# Properties predicted by machine learning for materials that may not exist

ML-r2SCANh, of the electrons alone, at long wavelengths predicts that La2Ti2SiO9 (C2/m, monoclinic) has a refractive index anisotropy (Δn) of 0.114.

ML-r2SCAN, of the electrons alone, at long wavelengths predicts that BiInSe3 (R3m, rhombohedral) has a refractive index anisotropy (Δn) of 0.499.

ML-r2SCAN, of the electrons alone, at long wavelengths gives CaSiN2 (Cmce) a refractive index anisotropy (Δn) of 0.050.

ML-PBEsol+U gives Ca2ZnW3O12 (P-3, trigonal) a refractive index anisotropy (Δn) of 0.177.